Sr₅As₈ (C2/m), (1 3 1) slab, from the bulk band edges; ML-HSE; ionization potential 4.16 eV
Y₁₁Al₂₀WO₄₈ (F222), (1 1 0) slab, from the bulk band edges; ML-HSE; ionization potential 4.08 eV
KSrY(BO₃)₂ (P2₁/m), (1 0 2̄) slab, from the bulk band edges; ML-r²SCAN; ionization potential 5.30 eV
Dy₂Zn₂GeO₇ (P4̄2₁m), (2 0 1) slab, from the bulk band edges; ML-r²SCAN (remark: 4f levels left out); ionization potential 6.47 eV
TlYTe2 (R-3m), (0001) surface, from the bulk band edges; ML-HSE; ionization potential 3.39 eV
LiSbO₂ (P6₃/mmc), (101̄1) slab, from the bulk band edges; ML-HSE; ionization potential 5.53 eV
NaBaBiO₃ (P2₁/c), (1 1 1̄) slab, from the bulk band edges; ML-r²SCAN; ionization potential 4.15 eV
calcium metavanadate (C2/m), (0 0 1) slab, from the bulk band edges; ML-r²SCAN; ionization potential 7.37 eV
In₂B₂WN₂O₁₃ (P1̄), (0 1 0) slab, from the bulk band edges; ML-r²SCAN; ionization potential 7.82 eV
AgCoAsO₄ (I4̄), (1 0 0) slab, from the bulk band edges; ML-r2SCAN+U; ionization potential 7.29 eV
HfO2 (C2221), (111) surface, from the bulk band edges; ML-HSE; ionization potential 8.01 eV
C19H10ClNO4 (Cc), (001) surface, from the bulk band edges; ML-r2SCAN+rVV10; ionization potential 5.59 eV
Ca2Mg4Be3O9 (P1), (1-11) surface, from the bulk band edges; ML-HSE; ionization potential 6.09 eV
Ca₃Sc₄O₉ (R3̄m), (011̄5) slab, from the bulk band edges; ML-HSE; ionization potential 5.50 eV
CaRh2(P2O7)2 (P-1), (-112) surface, from the bulk band edges; ML-r²SCAN; ionization potential 6.73 eV
Hg3ZnTe4 (P-43m), (100) surface, from the bulk band edges; ML-r²SCAN; ionization potential 4.96 eV
Co5TeO7 (P21), (100) surface, from the bulk band edges; ML-r²SCAN; ionization potential 5.07 eV
PdSeS (P21/c), (11-1) surface, from the bulk band edges; ML-HSE; ionization potential 5.74 eV
Ag₂NiMnO₄ (P2/m), (0 0 1) slab, from the bulk band edges; ML-r2SCAN+U; ionization potential 4.49 eV
K₂CaO₂ (I4/mmm), (0 0 1) slab, from the bulk band edges; ML-r²SCAN; ionization potential 2.29 eV
ZnAlTaO₅ (Cc), (0 1 0) slab, from the bulk band edges; ML-r²SCAN; ionization potential 7.59 eV
ordered Sr₀.₇₅Ca₀.₂₅O (I4/mmm), (1 1 4) slab, from the bulk band edges; ML-HSE; ionization potential 4.56 eV
CdP₂Se₃ (Cc), (0 1 0) slab, from the bulk band edges; ML-r²SCAN; ionization potential 5.73 eV
rubidium hexatitanate (C2/m), (1 1 0) slab, from the bulk band edges; ML-r²SCAN; ionization potential 6.21 eV
MgSn₂O₅ (P1̄), (1 1 0) slab, from the bulk band edges; ML-r²SCAN; ionization potential 7.23 eV
BaFeP2O7 (P21/c), (010) surface, from the bulk band edges; ML-HSE; ionization potential 5.26 eV
BaZnWF₇ (P2₁/c), (1 0 1̄) slab, from the bulk band edges; ML-HSE; ionization potential 5.56 eV
silver vanadium phosphorus oxide (P1̄), (0 1 0) slab, from the bulk band edges; ML-HSE; ionization potential 7.55 eV
AgTa₃O₈ (Ibam), (1 0 1) slab, from the bulk band edges; ML-HSE; ionization potential 8.01 eV
PdOCl₂ (Pca2₁), (0 1 0) slab, from the bulk band edges; ML-r2SCAN+rVV10; ionization potential 7.75 eV
Ca3Zn2Cu2Sb4 (P63), (10-10) surface, from the bulk band edges; ML-r2SCAN+rVV10; ionization potential 3.13 eV
silver orthogermanate (P4₂/n), (1 1 0) slab, from the bulk band edges; ML-HSE; ionization potential 5.58 eV